Surrogate-model predictions

MoP(0001) on top of TaTe2(20-1) by ML-predicted r2SCAN+rVV10 -> ideal work of separation 2.2 J/m^2